Estimates for ideal, clean interfaces

With estimated r2SCAN+rVV10, we obtain for TlInS2(0001) on MgBr2(0001) a work of separation of 0.2 J/m².
With estimated r2SCAN+rVV10, we obtain for CuAl(001) on Pt2Si(100) a work of separation of 3.09 J/m².
Calculations on PtP2(100) on PbBrF(001) with estimated r2SCAN+rVV10 yield a work of separation of 0.64 J/m².
Calculations on V3Si(100) on hexagonal MoS2(0001) with estimated r2SCAN+rVV10 (remark: this method failed a lab check: work of separation) yield a work of separation of 1.5 J/m².
With estimated r2SCAN+rVV10, we obtain for the CuAu(101)–brookite-type TiO2(001) interface (remark: this method failed a lab check: a work of adhesion's change between two substrates) a work of separation of 0.81 J/m².
Calculations on Co2Si(101) on Li3P(0001) with estimated r2SCAN+rVV10 (remark: this method failed a lab check: work of separation) yield a work of separation of 1.9 J/m².
With estimated r2SCAN+rVV10, we obtain for P-3m1 HfTe2(0001) on R-3m RbDyO2(10-11) (remark: this method failed a lab check: work of separation) a work of separation of 0.32 J/m².
Calculations on ScAl3(110) on PrPt2(100) with estimated r2SCAN+rVV10 yield a work of separation of 3.31 J/m².
Calculations on YAg(111) on Pd(100) with estimated r2SCAN+rVV10 yield a work of separation of 3.88 J/m².
With estimated r2SCAN+rVV10, we obtain for TiTe2(0001) on Na(110) a work of separation of 1.04 J/m².
Calculations on the La(111)–PdSi(111) interface with estimated r2SCAN+rVV10 (remark: this method has passed no lab check, and failed one on pairs that react) yield a work of separation of 2.99 J/m².
With estimated r2SCAN+rVV10, we obtain for Pm-3m BaSnO3(110) on Immm Sr2PdO3(001) a work of separation of 0.92 J/m².